(Al,Pr)Ox-inserted amorphous SiO2/HfO2 (inserted cations: 50% Al, 50% Pr) was studied in ML-r2SCAN meta-GGA (remark: a learned potential made the glass; this method failed a lab check; the HfO2 is largely crystalline), where its Vth shift equals -0.328 V.

Within ML-r2SCAN meta-GGA, hexagonal Mn9Al6Si8Ge4 (#187) is found to have an average linear thermal expansivity at T = 300 K of 10.9 ×10⁻⁶ K⁻¹.

Within an ML model of the study of a defect (r2SCAN+rVV10, against HSE06's band edges), N(S) in rhombohedral CdInPS (#160) (remark: further charges may be stable) is found to have a formation energy of the defect with the Fermi level at mid-gap, under growth conditions that favour it of 2.28 eV.

Within ML-r2SCAN+rVV10 with HSE06 band edges, a SrMg2As2(0001) [P-3m1]/AlN(10-10) [P63mc] heterostructure is found to have an Ev(film) - Ev(substrate) of 2.02 eV.

Within ML-r2SCAN meta-GGA, tetragonal Rh6TaNi4As (#123) is found to have a bulk elastic modulus of 235 GPa.

Within ML-HSE06 hybrid DFT, the orthorhombic MgBaO2(010) surface (#26) (from the bulk band edges) is found to have an ionisation energy of 4.66 eV.

O-doped Ag at 600 K was studied in ML-r2SCAN meta-GGA, where its grain boundary segregation free energy equals -0.36 eV.

Mg2FeVO6 (R3) was studied in ML-r2SCAN+U and HSE06, where its static dielectric constant equals 25.2.

amorphous Cu78Ta10Ca7Si5 oxide was studied in ML-r2SCAN with HSE06's shift (remark: a learned potential made the glass; this method failed a lab check), where its predicted Tauc optical gap equals 3.61 eV.

Within ML-HSE06 hybrid DFT, BiNbSe4 (Pbcn) is found to have an electronic contribution to the dielectric constant of 13.9.

Pmc21 AlGaN2(100) [wurtzite (11-20)] on P-3m1 Ge2As2Te5(0001) was studied in ML-r2SCAN+rVV10 with HSE06 band edges, where its Ev(film) - Ev(substrate) equals -1.36 eV.

tetragonal Cr2Sn3B2O9 (#81) was studied in ML-r2SCAN, quasi-harmonic to first order, where its mean linear thermal expansion coefficient at 300 K from r2SCAN equals 7.1 ×10⁻⁶ K⁻¹.

tetragonal Ba3Hf2Ga3Fe4Au3 (#81) was studied in ML-r2SCAN meta-GGA, where its plasma energy equals 1.75 eV.

Within ML-r2SCAN meta-GGA, amorphous La51Ta38Se11 oxide (remark: a learned potential made the glass) is found to have a predicted band gap Eg including band-tail states of 3.84 eV.

rhombohedral Sr2Ni(SeO3)3 (#148) was studied in ML-r2SCAN+U, where its mh equals 8.2 m0.

Within ML-r2SCAN with HSE06 band edges, Ru(N) in orthorhombic Mg2InSbN4 (#31) (remark: further charges may be stable) is found to have a (0/-1) acceptor level above the valence band of 2.24 eV.

Cs2(O2)F2 (C2/m) was studied in ML-r2SCAN+rVV10, where its predicted band gap Eg equals 1.83 eV.

a GeO2(101) [P42/mnm]/FeP2(010) [Pnnm] heterostructure was studied in ML-r2SCAN+rVV10 with HSE06 band edges, where its Ev(film) - Ev(substrate) equals -1.90 eV.

a bilayer of NbS2Br2 was studied in ML-r2SCAN+rVV10 (remark: this method failed a lab check), where its W_sep equals 0.224 J m⁻².

Y5GaS4 (I4/m) was studied in ML-DFT (PBEsol), where its shear modulus G equals 55 GPa.

orthorhombic Y6RuPd5 (#71) was studied in ML-r2SCAN meta-GGA, where its shear modulus G equals 34.9 GPa.

Within ML-r2SCAN+rVV10 with HSE06 band edges, the bixbyite-structured Y2O3(110)/Cu3Au(111) interface is found to have an electron Schottky barrier of 2.62 eV.

Within ML-r2SCAN+rVV10 with HSE06 band edges, Ti3C2Cl2/1L SnSe (remark: this method failed a lab check) is found to have an electron Schottky barrier of 1.31 eV.

Within ML-r2SCAN meta-GGA, the orthorhombic TiFeSi(110) surface (#46) is found to have a work function of 3.88 eV.